Estimated by a model fitted to DFT

| crystal | space group | system | method | result |
|---|---|---|---|---|
| bulk hexagonal BN | - | -1 state of Re on interstitial sites | ML-estimated r2SCAN | migration energy 0.66 eV |
| ZrO2 | - | Ba_Zr–V_Zr complex in charge state -6, monoclinic | estimated HSE06 | migration barrier 2.91 eV |
| BeO | - | substitutional Hf on the Be sublattice diffusing with a Be vacancy [0], wurtzite | ML-r2SCAN | migration enthalpy 2.55 eV |
| In2O3 | Ia-3 | C on O moving with a neighbouring V_O in the -2 charge state, bixbyite | ML-predicted r2SCAN | migration barrier 2.53 eV |